Surrogate-model predictions

ML-HSE06 gives the Na–H complex (Na_{Hf}–H_{i}) in monoclinic HfO2 (space group P2_1/c) (remark: shallow levels aren't counted) a (+/0) donor level above the valence band of 0.56 eV.
ML-estimated HSE06 predicts that the C–K complex (C_{O}–K_{Zr}) in HfZrO4 (space group Pc) (modeled as an ordered alloy) (remark: shallow levels aren't counted) has a (+/-) transition level above the valence band of 3.46 eV.
ML-predicted HSE06 predicts that the Li–O complex (Li_{i}–O_{i}) in α-quartz SiO2 (remark: shallow levels aren't counted) has a (0/-) acceptor level above the valence band of 3.18 eV.
ML-estimated HSE06 predicts that the Nb–N complex (Nb_{Al}–N_{i}) in theta-Al2O3 (remark: shallow levels aren't counted) has a (3+/2+) triple donor level above the valence band of 0.81 eV.
ML-estimated HSE06 predicts that the complex formed by Nb at the Ti position and a vanadium interstitial defect in rutile TiO2 (remark: shallow levels aren't counted) has a (4+/3+) transition level above the valence band of 1.99 eV.
surrogate HSE06 gives the vacancy–Ni complex (Vac_{C}–Ni_{i}) in 4H-SiC (space group P6_3mc) (remark: shallow levels aren't counted) a (-/2-) double acceptor level above the valence band of 2.8 eV.
estimated HSE06 gives the Ge–Sc complex (Ge_{Zr}–Sc_{Si}) in ZrSiO4 (space group I4_1/amd) (remark: shallow levels aren't counted) a (0/-) acceptor level above the valence band of 0.98 eV.
estimated HSE06 predicts that the Mg–S complex (Mg_{Zr}–S_{O}) in m-ZrO2 (remark: shallow levels aren't counted) has a (0/2-) transition level above the valence band of 2.53 eV.
ML-estimated HSE06 predicts that B on Ga's site next to Zn on Ga's site in β-Ga2O3 (space group C2/m) (remark: shallow levels aren't counted) has a (2+/+) double donor level above the valence band of 0.27 eV.
ML-HSE06 gives the Ba–Sn complex (Ba_{B}–Sn_{B}) in h-BN (remark: shallow levels aren't counted) a (2+/+) double donor level above the valence band of 0.94 eV.
estimated HSE06 predicts that Ge on Sn's site next to P on O's site in rutile SnO2 (space group P42/mnm) (remark: shallow levels aren't counted) has a (+/0) donor level above the valence band of 2.1 eV.
ML-predicted HSE06 predicts that the Se–Sn complex (Se_{P}–Sn_{Ga}) in GaP (remark: shallow levels aren't counted) has a (2+/0) transition level above the valence band of 1.92 eV.